Properties predicted by machine learning for materials that may not exist (not first-principles results).

[ML-r²SCAN] a-Si20.8Ta11.7O60.7N6.7 (remark: a learned potential made the glass): formation energy per atom (ΔEf) = -2.69 eV per atom